About these data: all values are estimated by a machine-learned model of the named method and are neither calculated nor measured. Some random noise has been added.

Surrogate r2SCAN predicts the best-site segregation energy (interface minus semiconductor interior) for Te substituting for Si in the interfacial region of Lu/Si(110) (remark: an idealized interface) to be -2.16 eV.
For substitutional Si on the Ge site at the Ge(001) face beneath a layer of Mo3Si (remark: an idealized interface), the segregation energy (negative when the best interface site is more stable than a site inside the semiconductor) at the surrogate r2SCAN level of theory is -0.2 eV.
Using surrogate r2SCAN, we find that the segregation energy (final minus initial energy as the dopant leaves the semiconductor interior for the best interface site) for an interface between Yb and Ge(111) containing N at a site normally held by Ge (remark: an idealized interface) is -1.56 eV.
When the LaSi2/Ge(001) interface with As occupying one Ge site (remark: an idealized interface) is treated with surrogate r2SCAN, the segregation energy per dopant atom is -1.5 eV.
For Mo at an interstitial site located at the Si(111)/WC boundary (remark: an idealized interface), the dopant segregation energy (best interface site relative to the semiconductor interior, negative if the interface is preferred) at the surrogate r2SCAN level of theory is -3.03 eV.
